Estimates for ideal, clean interfaces

Q: What does estimated r2SCAN+rVV10 give for Pbcn Rh2S3(001) on Imma Zn2SnO4(010) [spinel (110)]?
A: The work of separation (WoS) is 1.56 J m⁻².

Q: What does estimated r2SCAN+rVV10 give for P6/mmm MgB2(10-11) on I41md TaAs(103)?
A: The work of separation (WoS) is 1.86 J m⁻².

Task: estimate the estimated r2SCAN+rVV10 result for the Cs(110)/Pd2B(010) interface.
Answer: work of separation (WoS) 1.21 J m⁻²

Task: estimate the estimated r2SCAN+rVV10 result for the CoPt(001)/Re(0001) interface.
Answer: work of separation (WoS) 4.85 J m⁻²

Task: estimate the estimated r2SCAN+rVV10 result for the Au(100)/GeAsSe(001) interface (remark: this method failed a lab check: work of separation).
Answer: work of separation (WoS) 0.66 J m⁻²

Task: estimate the estimated r2SCAN+rVV10 result for the tetragonal YSi2(001)/Cr5B3(001) interface.
Answer: work of separation (WoS) 5.9 J m⁻²

Q: What does estimated r2SCAN+rVV10 give for P-6m2 WN(10-10) on P6/mmm YCu5(11-21)?
A: The work of separation (WoS) is 2.45 J m⁻².

Q: What does estimated r2SCAN+rVV10 give for P4/mmm BaNb4O6(100) on Pm-3m Cu3Au(100)?
A: The work of separation (WoS) is 2.45 J m⁻².

Task: estimate the estimated r2SCAN+rVV10 result for P213 RhSi(111) on P63/mmc Ho(0001).
Answer: work of separation (WoS) 4.08 J m⁻²

Task: estimate the estimated r2SCAN+rVV10 result for the NdHg(110)/ZrRh3(111) interface.
Answer: work of separation (WoS) 3.08 J m⁻²

Task: estimate the estimated r2SCAN+rVV10 result for the VH2(110)/CrN(100) interface (remark: this method failed a lab check: work of separation).
Answer: work of separation (WoS) 2.64 J m⁻²

Task: estimate the estimated r2SCAN+rVV10 result for the Sn(100)/SrSi6N8(110) interface (remark: this method failed a lab check: work of separation).
Answer: work of separation (WoS) 1.54 J m⁻²

Task: estimate the estimated r2SCAN+rVV10 result for the ZrMo2(100)/Cu2CdGeTe4(001) interface (remark: this method failed a lab check: work of separation).
Answer: work of separation (WoS) 3.02 J m⁻²

Task: estimate the estimated r2SCAN+rVV10 result for the YbHg(110)/HfS2(0001) interface (remark: this method failed a lab check: work of separation).
Answer: work of separation (WoS) 1.33 J m⁻²

Task: estimate the estimated r2SCAN+rVV10 result for the cubic HfO2(110)/Zn2PN3(100) interface.
Answer: work of separation (WoS) 1.67 J m⁻²

Task: estimate the estimated r2SCAN+rVV10 result for the Bi2In4S9(001)/CaZrO3(100) interface.
Answer: work of separation (WoS) 1.26 J m⁻²

Q: What does estimated r2SCAN+rVV10 give for the VN(100)/TaC(100) interface?
A: The work of separation (WoS) is 1.53 J m⁻².

Task: estimate the estimated r2SCAN+rVV10 result for the Nb3B4(001)/LiCl(100) interface (remark: this method failed a lab check: work of separation).
Answer: work of separation (WoS) 0.45 J m⁻²

Q: What does estimated r2SCAN+rVV10 give for the Pd7Se4(010)/ZnSe2(110) interface (remark: this method failed a lab check: work of separation)?
A: The work of separation (WoS) is 1.5 J m⁻².

Task: estimate the estimated r2SCAN+rVV10 result for the ErMg(100)/NdGa2(0001) interface.
Answer: work of separation (WoS) 2.73 J m⁻²

Task: estimate the estimated r2SCAN+rVV10 result for the Nd2O2S(0001)/InN(0001)A interface.
Answer: work of separation (WoS) 1.79 J m⁻²

Q: What does estimated r2SCAN+rVV10 give for the ZrTe5(010)/HoRh(111) interface?
A: The work of separation (WoS) is 1.9 J m⁻².

Task: estimate the estimated r2SCAN+rVV10 result for the VRh3(100)/Pt2Si(112) interface.
Answer: work of separation (WoS) 4.27 J m⁻²

Task: estimate the estimated r2SCAN+rVV10 result for the MgAu(110)/Ir3Si(110) interface.
Answer: work of separation (WoS) 3.62 J m⁻²

Q: What does estimated r2SCAN+rVV10 give for the ZrGe(010)/SrPd5(10-10) interface?
A: The work of separation (WoS) is 3.85 J m⁻².

Q: What does estimated r2SCAN+rVV10 give for the LaB6(111)/SrMg(111) interface?
A: The work of separation (WoS) is 1.76 J m⁻².

Q: What does estimated r2SCAN+rVV10 give for the NbB2(0001)/Ge(111) interface (remark: this method failed a lab check: work of separation)?
A: The work of separation (WoS) is 3.42 J m⁻².

Q: What does estimated r2SCAN+rVV10 give for CuPd(110) on N-terminated tungsten carbide-structured TaN(10−12) (remark: this method has passed no lab check, and failed one on pairs that react)?
A: The interfacial cleavage energy is 2.14 J m⁻².

Q: What does estimated r2SCAN+rVV10 give for the Zr2Si(101)/AlTi4N3(0001) interface?
A: The work of separation (WoS) is 3.72 J m⁻².

Q: What does estimated r2SCAN+rVV10 give for the Al(100)/LaOF(101) interface (remark: this method failed a lab check: work of separation)?
A: The work of separation (WoS) is 0.82 J m⁻².

Q: What does estimated r2SCAN+rVV10 give for the TiRu(111)/AlN(10-10) interface (remark: this method failed a lab check: work of separation)?
A: The work of separation (WoS) is 2.51 J m⁻².

Task: estimate the estimated r2SCAN+rVV10 result for Pnma GdGaO3(001) on P-62m CaP(10-10).
Answer: work of separation (WoS) 1.75 J m⁻²